Neural-network predictions for real and hypothetical materials (not simulated directly).

CaHfO3 (01-12) surface [R-3, no. 148], from the bulk band edges by ML-r²SCAN => IP 5.73 eV
CsNdCdTe3 [Cmmm, no. 65], As on the Nd site by an ML model of the study of a defect (r2SCAN+rVV10, against HSE06's band edges) (remark: further charges may be stable) => ΔEf of the defect at midgap under optimal growth conditions for its formation 1.00 eV